The numbers that follow are not calculations or measurements: all are machine-learned estimates of what the specified method would give. Some random noise has been added.

In ML-r2SCAN+rVV10, the relaxed separation energy per unit area associated with a film of Cu (001) on Pd2Si (11-21) with an amount of H equivalent to 0.88 ML at the interface (remark: this method has passed no lab check, and failed one on pairs that react) is about 1.88 J/m^2.
Property: impurity-modified work of separation; system: an overlayer of W (110) on Nb2C (0001) with N at a coverage of 1/2 ML at the buried interface (remark: this method has passed no lab check, and failed one on pairs that react); ML-r2SCAN+rVV10 value: 4.4 J/m^2.
Density functional theory with ML-r2SCAN+rVV10 puts the relaxed work of separation for Bi (0001) on Ti-terminated TiB2 (0001) with 9.5e14 S atoms per square centimetre where the two meet (remark: this method has passed no lab check, and failed one on pairs that react) at 0.4 J/m^2.
Property: work of separation; system: Zn (0001) on C-terminated WC (0001) with O at a dose of 9.8e14 cm^-2 between them (remark: this method has passed no lab check, and failed one on pairs that react); ML-r2SCAN+rVV10 value: 1.7 J/m^2.
The ML-r2SCAN+rVV10 value of the work of adhesion (energy per area to part the interface into relaxed surfaces, leaving the impurity where the energy is lower) for ZnO (10-10) covered first with 9.5e14 S atoms per square centimetre and then with Pd (001) (remark: this method failed a lab check: a work of adhesion's change between two substrates) is about 0.8 J/m^2.
Evaluating the interfacial work of separation for an interface holding 9.2 atoms/nm² of N between Ag (001) and W2C (111) (remark: this method has passed no lab check, and failed one on pairs that react) with ML-r2SCAN+rVV10 gives 1.35 J/m^2.
With exchange and correlation described by ML-DFT (r2SCAN), the impurity-modified work of separation for a layer of Ta (110) on a substrate of AlF3 (01-12) with a sheet density of 5.2e14 P atoms per cm² sandwiched between them (remark: not checked against measurements) is about 0.5 J/m^2.
What does ML-r2SCAN+rVV10 give for the work of separation (relaxed separated slabs minus the joined interface, per unit area, with the impurity on its preferred side) of Pd (001) on CdF2 (111) with 0.60 ML of B where the two meet (remark: this method failed a lab check: a work of adhesion's change between two substrates)? 0.9 J/m^2.
ML-r2SCAN+rVV10 work of adhesion (energy per area to part the interface into relaxed surfaces, leaving the impurity where the energy is lower) for the Rh (111)/PdCoO2 (01-12) stack with 1.3e15 atoms/cm² of C between the layers (remark: this method has passed no lab check, and failed one on pairs that react): 1.5 J/m^2.
Going by ML-DFT (r2SCAN), the relaxed interfacial work of separation for Ru (0001) bonded to rutile-structured TiO2 (110) with F at a dose of 1.3e15 cm^-2 in between (remark: not checked against measurements) should be about 0.1 J/m^2.
For Sb (0001) on Hf-terminated HfB2 (0001) with C at a coverage of 0.71 ML trapped beneath the film (remark: not checked against measurements), the work of separation (relaxed, with the impurity staying on whichever surface gives the lower energy) expected from ML-DFT (r2SCAN) is about 1.3 J/m^2.
In the case of Pd (001) deposited over 3.4 atoms of P per square nanometre on baddeleyite-structured ZrO2 (-111) (remark: this method failed a lab check: a work of adhesion's change between two substrates), the relaxed work of adhesion from ML-r2SCAN+rVV10 is 0.9 J/m^2.
As for Sn (100) on CoSi2 (110) with Ti at a dose of 3.3e14 cm^-2 between them (remark: this method has passed no lab check, and failed one on pairs that react), the separation energy per unit area (after relaxation, impurity kept on the side that minimizes the energy) with ML-r2SCAN+rVV10 comes out at about 1.8 J/m^2.
What does ML-DFT (r2SCAN) give for the work of separation of an interface holding S at a coverage of 0.58 ML between AgMg (110) and ScB2 (10-11) (remark: not checked against measurements)? 1.18 J/m^2.
